* glassy (BaO)0.506(Y2O3)0.205(SiO2)0.289: ML-r2SCAN+rVV10 (remark: a learned potential made the glass) energy of formation from the elements -3.42 eV atom⁻¹
* amorphous Hf58Y33Si9 oxynitride with 6% N: ML-r2SCAN with HSE06's shift (remark: a learned potential made the glass; this method failed a lab check) estimated Tauc optical gap 4.69 eV
* graphite/bismuth oxyiodide monolayer junction: ML-r2SCAN+rVV10 with HSE06 band edges (remark: this method failed a lab check) φBn -0.15 eV
* Be3Hf on amorphous ZrO2 with 2 O/nm² between them: ML-r²SCAN (remark: a learned potential made the glass) work of separation W_sep without relaxation 4.01 J/m^2
* glassy In89P3Se8 (at.%): ML-r²SCAN (remark: a learned potential made the glass) εs 25.7
* glassy (Ta2O5)0.412(HfO2)0.397(ZrO2)0.132(Nb2O5)0.059: ML-r2SCAN+rVV10 (remark: a learned potential made the glass) mass density 7.61 g/cm³
* monolayer MoSi2N4 on NbSe2: ML-r2SCAN+rVV10 with HSE06 band edges (remark: this method failed a lab check) φBn 1.90 eV
* MgSnSbAs (space group I212121): ML-r2SCAN+rVV10 incompressibility 46.8 GPa
* crystalline IrW on amorphous SiO2: ML-r²SCAN (remark: a learned potential made the glass) work of separation W_sep without relaxation 1.42 J/m^2
* La-Ni-Bi-Pd compound La18Ni12Bi5Pd10 (space group P4/mmm), La vacancy migration, path: the easiest: ML-r2SCAN on a learned potential's paths diffusion barrier 0.89 eV
* α-Pt2Si (112) on trigonal SrMg2N2 (0001): ML-r2SCAN+rVV10 (remark: this method failed a lab check) work of separation 1.62 J/m^2
* scandium titanium carbide (ScTi3C4) (space group Cmm2): ML-r²SCAN (remark: without LO-TO splitting) highest Γ-point phonon frequency 784 cm⁻¹